Rough figures, taken from calculations and perturbed at random

{"formula": "m-ZrO2", "case": "complex of substitutional Al on the Zr sublattice and a F atom at an interstitial site", "xc": "approximate HSE06", "remark": "Al_Zr–F_i can rearrange into a lower defect; F_i can rearrange into a lower defect", "pair binding energy at total charge -2 [eV]": -0.14}
{"formula": "Mo", "sg": "Im-3m", "case": "Pt_Mo + V_Mo complex, bcc", "xc": "approximate r2SCAN", "energy barrier for diffusion (excluding formation) (in all three dimensions) [eV]": 1.6}
{"formula": "hafnon, HfSiO4", "case": "K(i) with charge +1", "xc": "approximate HSE06", "rate-limiting migration barrier (along [0 0 1]) [eV]": 0.07}
{"formula": "InGaZnO4", "sg": "P2/m", "case": "complex of W substituting for In and the Zn vacancy at nearest-neighbour separation, an ordered alloy", "xc": "approximate HSE06", "remark": "the host may rearrange around v_Zn(0)", "binding energy with pair and constituents neutral [eV]": 5.14}
{"formula": "GaP", "case": "mobile interstitial Co in the +1 charge state, zinc-blende, unpaired electrons: 2", "xc": "approximate HSE06", "diffusion barrier (in all three dimensions) [eV]": 0.69}
{"formula": "diamond cubic Si", "sg": "Fd-3m", "case": "Al substituting for Si paired with a Pt_Si substitution", "xc": "approximate HSE06", "binding energy of the complex formed via Al_Si(-1) + Pt_Si(+2) → Al_Si–Pt_Si(+1) [eV]": 0.91}
{"formula": "HfZrO4", "sg": "Pc", "case": "Ga_Hf-W_Hf complex, an ordered alloy", "xc": "approximate HSE06", "remark": "some electrons of Ga_Hf–W_Hf(-4) may be the host's own; some electrons of Ga_Hf–W_Hf(-7) may be the host's own; Ga_Hf–W_Hf(-7) may not be converged; the host may rearrange around Ga_Hf–W_Hf(-7); a level of Ga_Hf–W_Hf may be missing", "energy of the -4/-7 transition above the valence band top [eV]": 5.37}
{"formula": "β-Si3N4", "sg": "P63/m", "case": "nearest-neighbour pair of O on the N sublattice and C substituting for Si", "xc": "approximate HSE06", "fixed-charge binding energy (q = +1) [eV]": 1.91}
{"formula": "ZnS", "sg": "F-43m", "case": "substitutional N on the S sublattice diffusing with a S vacancy with charge -1, zinc-blende", "xc": "approximate r2SCAN", "remark": "The lowest form's or the saddle's largest moves, in the smaller cell and then in HSE06, add up to over 0.8 Å, so HSE06's value is less sure", "energy barrier for diffusion (excluding formation) (in all three dimensions) [eV]": 3.52}
{"formula": "alpha-quartz GeO2", "sg": "P3121", "case": "P_Ge substitution paired with a vacant O site", "xc": "approximate HSE06", "remark": "the host may rearrange around P_Ge(-1)", "binding energy (attraction positive) for P_Ge(-1) + v_O(0) → P_Ge–v_O(-1) [eV]": 0.4}
{"formula": "3C-SiC", "case": "Te on the Si site paired with a Si vacancy with charge 0", "xc": "approximate HSE06", "remark": "r2SCAN's barrier changed by +0.47 eV from the smaller supercell to the larger, so it may not be converged in the cell's size; The program warned of excitonic_instability at the lowest form or on the highest hop, so an electronic state may not be the lowest; At the highest saddle the closed shell isn't the lowest electronic state", "migration barrier (in all three dimensions) [eV]": 5.98}
{"formula": "zinc-blende InP", "case": "C on P's site next to a vacancy of P", "xc": "approximate HSE06", "remark": "at or just beyond a band edge in HSE06", "ε(0/-2) measured down from the conduction band edge [eV]": -0.18}
{"formula": "α-quartz SiO2", "sg": "P3221", "case": "C_O-V_O complex", "xc": "approximate HSE06", "remark": "the host may rearrange around C_O–v_O(+4); C_O–v_O(+4) may not be converged", "binding energy associated with C_O(+2) + v_O(+2) → C_O–v_O(+4) [eV]": -2.59}
{"formula": "wurtzite AlN", "case": "nearest-neighbor pair of substitutional yttrium on the aluminum sublattice and sulfur substituting for nitrogen", "xc": "approximate HSE06", "charge-conserving binding energy for S_N(0) + Y_Al(0) → S_N–Y_Al(0) [eV]": -0.21}
{"formula": "zinc-blende ZnSe", "case": "La in interstitial configuration with charge +3", "xc": "approximate r2SCAN", "migration barrier (in all three dimensions) [eV]": 0.56}
{"formula": "α-Al2O3", "case": "Cl on the O sublattice next to the N-on-O substitution", "xc": "approximate HSE06", "remark": "Cl_O–N_O(+4) may not be converged; the host may rearrange around Cl_O–N_O(+4)", "E(+4/+2) − E_VBM [eV]": 0.44}
{"formula": "wurtzite GaN", "case": "C_Ga-In_Ga pair", "xc": "approximate HSE06", "pair binding energy for a Fermi level at mid-gap [eV]": 0.19}
{"formula": "diamond", "case": "interstitial C next to interstitial H", "xc": "approximate HSE06", "ε(0/-1) − E_V [eV]": 4.24}
{"formula": "β-Ga2O3", "case": "H_i interstitial beside a vacant Ga site", "xc": "approximate HSE06", "remark": "v_Ga–H_i(+2) can rearrange into a lower defect; the host may rearrange around v_Ga–H_i(+2); the host may rearrange around v_Ga–H_i(+1); v_Ga–H_i can rearrange into a lower defect", "+2/+1 ionization level above the VBM [eV]": 1}
{"formula": "hexagonal La2O3", "case": "Hf on the La site", "xc": "approximate HSE06", "position of the +1/-1 level above the VBM [eV]": 4.83}
{"formula": "ZB GaAs", "case": "substitutional Si on the As site immediately neighbouring substitutional Mg on the Ga site", "xc": "approximate HSE06", "transition level above valence band (-1/-2) [eV]": 1.05}
{"formula": "B3 AlAs", "case": "Te on As's site next to a vacancy of As", "xc": "approximate HSE06", "remark": "Te_As–v_As can rearrange into a lower defect", "+2/0 level relative to the VBM [eV]": 0.5}
{"formula": "monoclinic HfO2", "case": "N on O's site next to a vacancy of O", "xc": "approximate HSE06", "remark": "the host may rearrange around N_O–v_O(+7); N_O–v_O(+7) may not be converged; N_O–v_O(+6) may not be converged", "ε(+7/+6) referenced to the valence band edge [eV]": 0.61}
{"formula": "bixbyite In2O3", "case": "substitutional Hf on the In sublattice next to a vacant In site", "xc": "approximate HSE06", "remark": "Hf_In–v_In(+2) can rearrange into a lower defect; the host may rearrange around Hf_In–v_In(+2); the host may rearrange around Hf_In–v_In(+1)", "ε(+2/+1) above the valence band maximum [eV]": 0.48}